1. Mo3P4O14(010) (P-1, triclinic): ML-r2SCAN γ_surf 0.83 J/m^2
2. YGaMn(10-11) (P63/mmc, hexagonal): ML-r2SCAN γ_surf 1.35 J/m^2
3. Ta3Se(103) (P4/mmm, tetragonal): ML-r2SCAN γ_surf 1.17 J/m^2
4. Th4La3N7(21-31) (R3, rhombohedral): ML-r2SCAN γ_surf 1.23 J/m^2
5. TiY8 (I4/mmm), (211) surface: ML-r2SCAN γ_surf 1.05 J/m^2
6. Fe2GeS4(110) (I-42m, tetragonal): ML-r2SCAN+rVV10 γ_surf 0.68 J/m^2
7. Ba30Si2Sb9N8(10-1) (C2/m, monoclinic): ML-r2SCAN+rVV10 γ_surf 0.51 J/m^2
8. Ni4MgSb2(112) (I4/mcm, tetragonal): ML-r2SCAN+rVV10 γ_surf 1.25 J/m^2
9. MnLaSi(101) (Pnma, orthorhombic): ML-r2SCAN γ_surf 0.98 J/m^2
10. Ba6Lu2Se3O18 (Immm), (001) surface: ML-r2SCAN γ_surf 0.84 J/m^2
11. Hf3Sc3Ta4Ti2N12 (P6/mmm), (20-21) surface: ML-r2SCAN γ_surf 2.34 J/m^2
12. GdTlSe2(10-11) (P63/mmc, hexagonal): ML-r2SCAN γ_surf 0.45 J/m^2
13. Gd2Al15Si21Pd4 (Imm2), (010) surface: ML-r2SCAN γ_surf 1.12 J/m^2
14. Sc8Sr3Ba9Se28(103) (I4/mmm, tetragonal): ML-r2SCAN γ_surf 0.48 J/m^2
15. Cu3LaCa2Si3(11-21) (P-6m2, hexagonal): ML-r2SCAN γ_surf 1.04 J/m^2
16. SnCs2(010) (Cmcm, orthorhombic): ML-r2SCAN+rVV10 γ_surf 0.16 J/m^2